Wherever a method is named below, the value is a machine-learned estimate of what it would give, not a calculation or measurement. Some random noise has been added.

Note on one Sc atom in an interstitial position immediately neighbouring H at a site normally held by P in InP: pair dissociation energy (energy needed to split the neutral pair into isolated neutral defects) with ML-predicted HSE06 is about 1.6 eV.
For N at an interstitial site and Se substituting for Te on neighbouring sites in zinc-blende CdTe, the pairing energy (isolated neutral defects minus neutral pair, positive if bound) expected from ML-predicted HSE06 is 0.8 eV.
If you need the pair binding energy for Cl at an interstitial site in the first coordination shell of the Mn_i defect in Al2O3 (R-3c) (remark: all defects neutral), ML-predicted HSE06 gives 5.2 eV.
According to ML-predicted r2SCAN, the dopant segregation energy for the Lu3Si5 (AlB2 type with ordered vacancies)/Si(111) heterointerface hosting Mg occupying one Si site (remark: an idealized interface) equals about -1.5 eV.
Q: What is the ML-predicted r2SCAN segregation energy (energy change on moving the dopant from inside the semiconductor to its most stable interface site) for substitutional N on the Ge site located at the Ge(001)/Ta5Si3 boundary (remark: an idealized interface)? A: -3.4 eV.
With the ML-predicted HSE06 functional, the pair dissociation energy (energy needed to split the neutral pair into isolated neutral defects) for a pair of adjacent defects in SiGe, ordered as zinc blende (the real alloy is random) comprising one Nb atom in place of a host Si atom and the Fe_Ge substitutional defect works out to 2.7 eV.
The ML-predicted HSE06 result for the binding energy (separated minus paired, all defects neutral) of the Y_Si substitutional defect as a nearest neighbour of Hf on the Si sublattice in SiGe, ordered as zinc blende (the real alloy is random) is about 1.61 eV.
For the defect-pair binding energy for an interstitial C atom and a substitutional Au atom side by side in Si (Fd-3m) (remark: all defects neutral), the ML-predicted HSE06 value is 0.8 eV.
ML-predicted r2SCAN puts the segregation energy for Ta at an interstitial site at the Si(110) face beneath a layer of SrGe (remark: an idealized interface) at -2.05 eV.
For a system consisting of the Fe interstitial and As occupying one Sn site side by side in rutile SnO2, the ML-predicted HSE06 pair stabilization energy (energy saved by combining two neutral defects into a neutral complex) is 0.95 eV.
Modelling an interface between Sc2Sb (relaxed from COD 8100587) and SiGe(001) containing the Ag interstitial (remark: an idealized interface) with ML-predicted r2SCAN, one finds that the segregation energy per atom (most stable interface position minus a position inside the semiconductor) is -2.20 eV.
Within ML-predicted r2SCAN, the relaxed work of adhesion for a layer of Ir(111) on a substrate of PtCoO2(11-20) (delafossite structure) with 6.9 atoms/nm² of C sandwiched between them (remark: not checked against measurements) comes to about 1.76 J/m2.
